All values below are estimates from a machine-learned model of what the named method would give, not calculations or measurements. Some random noise has been added.

Evaluating the defect binding energy (pair and separate parts all uncharged, positive means bound) for the nearest-neighbour configuration of one Ga atom in place of a host Ge atom and Ru occupying one Si site in SiGe, ordered as zinc blende (the real alloy is random) with ML-estimated HSE06 gives 0.1 eV.
Applied to the vanadium-on-Ge substitution in the first coordination shell of substitutional Ba on the Ge site in Ge, ML-estimated HSE06 gives the neutral complex binding energy as 2.18 eV.
In the case of the Al_i defect immediately neighbouring the Au interstitial in SiGe, ordered as zinc blende (the real alloy is random), the binding energy (cost of moving the two defects far apart, all species neutral) from ML-estimated HSE06 is about 1.1 eV.
Estimated complex binding energy (sum of the two neutral formation energies minus that of the neutral pair) for substitutional S on the Si site and an interstitial Al atom side by side in SiGe, ordered as zinc blende (the real alloy is random) (ML-estimated HSE06): about 1.89 eV.
